These calculated values have been blurred a little, so none is exact.

The entry for the (V_O–F_O) defect complex in monoclinic HfO₂ (P2₁/c, monoclinic) records the approximate r2SCAN meta-GGA E(d = 4.99 Å) − E(nearest pair) for q = +3 (lowest found) as -0.1 eV.
Note on As migration by the interstitial mechanism in ZnS (F-43m, zinc-blende, charge -1): 3D migration barrier with approximate HSE06 hybrid DFT is 0.42 eV.
The predicted (2+/+) charge transition level above the VBM for Hf on Al's site next to N on O's site in θ-Al2O3 (C2/m), using approximate r2SCAN meta-GGA, is about -0.57 eV.
The approximate HSE06 hybrid DFT result for the metastable (0/-) charge transition level below the CBM of Al on Si's site next to Y on Hf's site in HfSiO4 (I41/amd) is 7.34 eV.
We consider a crystalline Al₃Nb electrode on a-HfSiO₄, interfacial oxygen 2 nm⁻² (remark: a learned potential made the glass), for which the approximate r2SCAN meta-GGA unrelaxed W_sep is 1.2 J m-2.
For In in place of Al or Ga at the interface of AlN on GaN(0001) (2.85×10¹⁴ per cm²), the energy change on moving the impurity from the main interface site to the Ga site in the bulk of GaN at the approximate r2SCAN meta-GGA level of theory is about 0.1 eV.
In the approximate r2SCAN with HSE06 band edges description of LaZn₄/AlGaN₂(000-1) (remark: this method failed its lab check), the Ec − EF at the interface is about 2.07 eV.
Based on approximate HSE06 hybrid DFT, the interface segregation energy E_seg with respect to bulk Ge for Se incorporated on Ge or Si sites at the boundary between the Ge layer and the underlying Si(110) (impurity sheet density 1.59×10¹⁴ cm⁻²) is estimated at about 0.1 eV.
Turning to Ru migration by the vacancy mechanism in CoSi2 (Fm-3m, fluorite-type, on Co's site, paired with a vacancy of Co), the approximate r2SCAN meta-GGA highest saddle-point energy for solute jumps amounts to about 2.2 eV.
The value we adopt for the approximate HSE06 hybrid DFT E_seg (relative to bulk AlAs) of manganese substituted for aluminum or gallium at the interface between AlAs and the GaAs(001) substrate (impurity sheet density 1.56×10¹⁴ cm⁻²) is about -0.05 eV.
This section concerns the (Hᵢ–O_N) defect complex in BN (F-43m, cubic), whose metastable (+/0) charge transition level above the VBM in approximate HSE06 hybrid DFT is 1.99 eV.
Approximate r2SCAN (VASP, relaxed, spin orbit: False) n-SBH change for the In dopant occupying void site 2, surrounded by 2 Ti and 7 Si atoms, in the film of amorphous-Ti₀.₅₀Si₀.₅₀-on-Si contact sample 10: 0.1 eV.
With exchange and correlation described by approximate r2SCAN (VASP, relaxed, force limit: 0.01, k points: 4), the n-SBH change for P for Si in plane 5 (site 1, with 1 Ge and 3 Si as neighbours) at a contact of amorphous Ti0.62(Si,Ge)0.38 on Si0.5Ge0.5, sample 3 is about -0.6 eV.
This section concerns P substituting for Ge in plane 3 (site 4, 2 Ge and 2 Si neighbors) at the a-Ti₀.₅₀(Si,Ge)0.50/Si₀.₅Ge₀.₅ interface, sample 1, whose segregation energy with respect to a bulk site in approximate r2SCAN (VASP, relaxed) is -0.01 eV.
